# Approximate values from a learned model for possibly hypothetical materials (not first-principles results)

Task: estimate the ML-DFT-r2SCAN result for the aluminum–oxygen anti-site defect pair in Al1 O2 Zr2 (P4/mbm, no. 127) (charge: 0).
Answer: formation energy of a close antisite pair 4.1 eV

Task: estimate the ML-DFT-r2SCAN result for Yb3Ge5 on GaN(000-1).
Answer: interface energy E_int 1.5 J m⁻²

Task: estimate the ML-r²SCAN+rVV10 result for Bi1 La1 Se2 Te3 Y2 (C2/m, no. 12) (for T = 300 K).
Answer: lattice thermal conductivity κ_l in the absence of isotopic disorder 2.0 W m-1 K-1

Task: estimate the ML-DFT-r2SCAN result for the Li2 O4 W1(110) surface (Fd-3m, no. 227).
Answer: specific surface energy 0.6 J m⁻²

Q: What does an ML model of a learned potential give for a-Ga21Sb10Te69 (at.%)?
A: The mass density is 5.6 g cm⁻³.

Task: estimate the ML-DFT-r2SCAN result for the Pt3 Sb5 Ti1(20-21) surface (P-6m2, no. 187).
Answer: specific surface energy 0.7 J m⁻²

Q: What does ML-DFT-r2SCAN give for a-SiO2/a-HfO2 (oxide layer: 50% P + 50% Sr, 10.9×10¹⁴ cations/cm²) (remark: a learned potential made the glass; this method failed a lab check; the HfO2 is largely crystalline)?
A: The threshold voltage shift is -0.69 V.

Q: What does ML-r²SCAN+rVV10 give for GdYSc6S12 (R-3) (at 300 K)?
A: The lattice thermal conductivity κ_l in the absence of isotopic disorder is 3.1 W m-1 K-1.

Q: What does ML-DFT-r2SCAN give for a-Ge19P3Se57S21 (at.%) (remark: a learned potential made the glass)?
A: The low-frequency dielectric constant is 7.0.

Task: estimate the ML-r²SCAN+rVV10 result for a-(B2O3)0.493(TeO2)0.507 (remark: a learned potential made the glass).
Answer: elastic modulus (E) 43 GPa

Task: estimate the ML-r²SCAN+rVV10 result for monolayer SnS on Re(0001).
Answer: ideal work of separation (unrelaxed) 2.7 J m⁻²

Task: estimate the ML-DFT-HSE06 result for Cu2 Li1 Te4 V1 (I-4, no. 82).
Answer: estimated bandgap 0.9 eV

Q: What does ML-DFT-r2SCAN give for Au1 Cu4 Ti1 (F-43m, no. 216)?
A: The formation energy is -0.2 eV/atom.

Q: What does ML-r²SCAN+rVV10 give for ordered InSb0.125As0.875 (F-43m, no. 216)?
A: The mean linear CTE at 300 K is 5 ppm/°C.

Q: What does ML-DFT-r2SCAN give for Al2 Ga4 O9 (P1, no. 1)?
A: The hole effective mass is 5 m_e.

Task: estimate the ML-r²SCAN+U result for Mo1 O7 Y3 (C222_1, no. 20).
Answer: electron effective mass 1.2 m_e